Approximate values from a learned model for possibly hypothetical materials (not simulated directly):

Within ML-r2SCAN, amorphous Co55Al25Ni16Ti4 (remark: a learned potential made the glass) is found to have a mass per unit volume of 7.16 g/cm3.